Formula	Space group	Theory	Magnetic moment [μB per atom]
monoclinic Mg2P2Se6	C2/m	ML-HSE06 hybrid DFT	0.000
hexagonal InIr2Ru	P-62m	ML-r2SCAN meta-GGA	0.000
rhombohedral BeS2Zn	R3m	ML-r²SCAN+rVV10	0.000
Ti5MnRh4	P4/mmm	ML-r2SCAN meta-GGA	0.001
La3O4F	R-3m	ML-r2SCAN meta-GGA	0.000
orthorhombic Ba3BiSe4	Immm	ML-r²SCAN+rVV10	0.000
Ti4Ga3Ge5	I-4m2	ML-r2SCAN meta-GGA	0.000
orthorhombic CoSiY2	Pmn2_1	ML-r2SCAN meta-GGA	0.006